Estimates, from a fitted model

# ML-estimated atomic volume [Å^3]; ML-estimated compression modulus [GPa]; ML-estimated Debye temperature Θ_D [K]
Bi3SbSe7Sn = 27.8 43.5 179
C0.35Ge0.65 = 14.53 145 576
orthorhombic AlLuRh [No. 62] = 18.27 120 248
MnNa12O17Se2Sr3 = 13.75 59 390
Eu4Gd2K6Nb2O17 = 16.06 88 353
Ir8Pt41 = 14.93 282 246
Co2GdZr2 = 19.50 81 235
Be3ClH4N3O12 = 11.19 24.6 370
BrHTm = 19.39 34.7 224
AuMoOZr = 14.69 192 281
Cl2H5MgO4Si6 = 16.69 20.8 341
Al13Te21Tl3 = 32.4 22.3 167
O4Sr2Zr = 15.08 125 487
B4Fe3Ru = 8.64 255 659
Na6Cr2BrO8F = 15.54 37.0 326
Al3CsH6O14S2 = 10.19 45.4 513